Estimates, from a fitted model

For each compound: ML-estimated shear modulus [GPa]; ML-estimated bulk modulus [GPa]
Rb3BiSBr4 7.7 14
Lu4TiO8 78 160
P0.04W0.96S2 (P63/mmc) 41 56
Mg3Sb1.4925Bi0.4677Ga0.0298Te0.01 15 42
Na2MgMnO4 71 110
Tm2Al2FeSe7 23 50
SrMg(GeO3)2 56 100
niobium dicarbide 210 290